Properties predicted by machine learning for real and hypothetical materials:

compound & symmetry & method & centre of the most intense infrared absorption band [cm-1] \\
\hline
monoclinic cesium tetraiodozincate & P2$_{1}$/m & ML-r²SCAN+rVV10 and r²SCAN & 167 \\
orthorhombic Ag$_{2}$MgGeS$_{4}$ & Pmn2$_{1}$ & ML-r²SCAN+rVV10 and r²SCAN & 364 \\
RbInO2 & R-3m & ML-r²SCAN+rVV10 and r²SCAN & 292 \\
Ga2CO & Pna21 & ML-DFT-r2SCAN & 673 \\
Sr2Si5N8 & Pmn21 & ML-DFT-r2SCAN & 846 \\
orthorhombic ZnWSiN$_{4}$ & Pna2$_{1}$ & ML-DFT-r2SCAN & 870 \\
monoclinic USn$_{2}$Cl$_{8}$ & C2/m & ML-r²SCAN+rVV10 and r²SCAN & 185 \\
rhombohedral Zn$_{3}$Al$_{2}$Se$_{6}$ & R3 & ML-r²SCAN+rVV10 and r²SCAN & 332 \\
tetragonal Rb$_{4}$PuF$_{10}$ & P4/m & ML-r²SCAN and PBEsol+U & 437 \\
CoCr2GeO6 & R3 & ML-r²SCAN+U+rVV10 and HSE06 & 514 \\
orthorhombic NbI$_{2}$N$_{7}$ & Fdd2 & ML-r²SCAN+U and HSE06 & 1172 \\
rhombohedral CdCoF$_{6}$ & R$\bar{3}$ & ML-r²SCAN+U and HSE06 & 606 \\
TlAgSeO4 & P-1 & ML-DFT-r2SCAN & 837 \\
orthorhombic CoGa$_{4}$O$_{7}$ & Cmcm & ML-r²SCAN+U and HSE06 & 535 \\
monoclinic MgNi$_{2}$Sn$_{5}$I$_{2}$O$_{18}$ & P2$_{1}$/c & ML-r²SCAN+U and HSE06 & 494 \\
cubic Ag$_{3}$TaS$_{4}$ & P$\bar{4}$3m & ML-r²SCAN+rVV10 and r²SCAN & 379 \\